Learned estimates of DFT results for real and hypothetical materials:

[ML-DFT (r2SCAN)] Sr2LuTaO6 (P4212), at 300 K: lattice thermal conductivity = 2.68 W/(m K)
[ML-r2SCAN+rVV10] ordered Mg0.5Zn0.5Se0.5S0.5 (No. 160), 300 K: lattice thermal conductivity = 16.8 W/(m K)
[ML-r2SCAN+rVV10] RbTe2Y (No. 166), 300 K: lattice thermal conductivity = 2.96 W/(m K)
[ML-r2SCAN+rVV10] FIO4Sr (No. 62), 300 K: lattice thermal conductivity = 1.21 W/(m K)
[ML-r2SCAN+rVV10] CdBeSn2As4 (I-4), at 300 K: lattice thermal conductivity = 11.3 W/(m K)
[ML-DFT (r2SCAN)] CdIrMg3O6 (No. 167), 300 K: lattice thermal conductivity = 6.4 W/(m K)
[ML-r2SCAN+rVV10] EuNaPS4 (No. 146), 300 K: lattice thermal conductivity = 0.63 W/(m K)
[ML-r2SCAN+U] NiO5PSb (No. 14), 300 K: lattice thermal conductivity = 3.08 W/(m K)
[ML-r2SCAN+rVV10] Ga2Se5Si (No. 20), 300 K: lattice thermal conductivity = 4.0 W/(m K)
[ML-DFT (r2SCAN)] Hf3K2Na4S6Se3 (No. 150), 300 K: lattice thermal conductivity = 1.11 W/(m K)
[ML-DFT (r2SCAN)] In3(TeO6)(GaO3) (P63), at 300 K: lattice thermal conductivity = 6.0 W/(m K)
[ML-DFT (r2SCAN)] ordered Ba1.8Sr1.2Fe3BiO9 (No. 19), 300 K: lattice thermal conductivity = 1.71 W/(m K)
[ML-r2SCAN+rVV10] BaGeTe2 (P4/mmm), at 300 K: lattice thermal conductivity = 1.38 W/(m K)
[ML-DFT (r2SCAN)] AgSO4·H2O (P-1), at 300 K: lattice thermal conductivity = 1.72 W/(m K)
[ML-DFT (r2SCAN)] Ba2PbZrO6 (R-3), at 300 K: lattice thermal conductivity = 1.95 W/(m K)
[ML-r2SCAN+rVV10] Ba5S6Sr (No. 12), 300 K: lattice thermal conductivity = 4.8 W/(m K)
[ML-r2SCAN+U] FeMgO8Se2 (No. 2), 300 K: lattice thermal conductivity = 3.46 W/(m K)
[ML-r2SCAN+rVV10] Si2S (Cmcm), at 300 K: lattice thermal conductivity = 26.2 W/(m K)
[ML-DFT (r2SCAN)] ordered Cs0.5Rb0.25K0.25F (No. 10), 300 K: lattice thermal conductivity = 1.03 W/(m K)
[ML-DFT (r2SCAN)] B2C2Mg (No. 64), 300 K: lattice thermal conductivity = 30.0 W/(m K)
[ML-DFT (r2SCAN)] AgAlTe2 (No. 122), 300 K: lattice thermal conductivity = 1.54 W/(m K)
[ML-r2SCAN+rVV10] Li2Se9Sn3Zn2 (No. 1), 300 K: lattice thermal conductivity = 3.03 W/(m K)
[ML-DFT (r2SCAN)] Lu3NiGaS7 (P63), at 300 K: lattice thermal conductivity = 1.87 W/(m K)
[ML-DFT (r2SCAN)] MgB12N2 (Imma), at 300 K: lattice thermal conductivity = 23.4 W/(m K)
[ML-DFT (r2SCAN)] AsO5V (No. 19), 300 K: lattice thermal conductivity = 4.0 W/(m K)
[ML-DFT (r2SCAN)] INiO3V (No. 62), 300 K: lattice thermal conductivity = 4.1 W/(m K)
[ML-r2SCAN+rVV10] MnW4Se10 (R3m), at 300 K: lattice thermal conductivity = 34.7 W/(m K)
[ML-DFT (r2SCAN)] FeGaO5Si (No. 62), 300 K: lattice thermal conductivity = 8.2 W/(m K)
[ML-DFT (r2SCAN)] La4Be4ZnSn2O15 (C2), at 300 K: lattice thermal conductivity = 2.79 W/(m K)
[ML-DFT (r2SCAN)] ZnPtCl6 (R-3), at 300 K: lattice thermal conductivity = 2.23 W/(m K)
[ML-r2SCAN+U] La2CoFeO6 (R-3), at 300 K: lattice thermal conductivity = 3.23 W/(m K)
[ML-r2SCAN+rVV10] IrS6Cl3 (R-3c), at 300 K: lattice thermal conductivity = 1.74 W/(m K)